{"formula": "junction between Al0.5In0.5As and AlAs, (001) orientation, at the in-plane lattice constant of In0.625Al0.375As", "xc": "ML-HSE06 + spin-orbit coupling", "remark": "this method failed a lab check", "conduction band step from In0.5Al0.5As to AlAs [eV]": 0.11}
{"formula": "junction between GaSb0.1875P0.8125 and Ga0.5625In0.4375P, (110) orientation, at the in-plane lattice constant of GaAs", "xc": "ML-HSE06 + spin-orbit coupling", "remark": "this method failed a lab check", "conduction band step from GaP0.8125Sb0.1875 to In0.4375Ga0.5625P [eV]": -0.06}